Estimates, from a fitted model

# ML-estimated enthalpy of formation ΔH_f [eV per atom]; ML-estimated Debye temperature [K]; ML-estimated volume per atom [Å³]; ML-estimated hardness [GPa]
InCl3 (indium(III) chloride) -1.40 166 26.5 0.68
LuAl -0.45 262 22.3 4.49
W3GdCs3O12 -2.56 229 18.86 3.70
Nb4Dy3Cl3O13 -3.13 356 15.06 4.71
Hf2N (dihafnium nitride) -1.39 349 15.35 11.2
NiTlO -0.69 172 16.87 2.87
La4P3 -1.51 265 26.6 4.32
Sn6Bi6Te15Ir2S3 -0.31 168 30.2 1.02
TbSe3 -1.33 206 24.0 2.00
CoHI2 -0.23 136 25.3 1.41
Br2O5 (bromine pentoxide) 0.03 222 15.94 1.58
Na3AlN2 -0.61 506 13.73 4.74
YBrO (P4/nmm) -3.31 266 20.1 2.86
Ag2KO2 -0.62 199 17.57 1.73
CuLi3 0.00 289 15.84 0.458
Y5Yb24 -0.04 123 39.8 0.310